Approximate values from a learned model for known or invented materials (not calculations):

According to ML-HSE06 with spin–orbit coupling, the InxAl1−xP (x = 0.5625)/Si1−xGex (x = 0.375) interface grown on Si0.25Ge0.75(001) (remark: this method failed a lab check) has a conduction band discontinuity ΔEc (positive if higher in Si0.625Ge0.375) of -0.42 eV.